SbF3 [Pnma] (300 K) was studied in ML-r2SCAN, where its median mean free path of heat carriers equals 2.70 nm.